SrSnSiO5 (P-1) by ML-DFT-r2SCAN -> static dielectric constant κ 11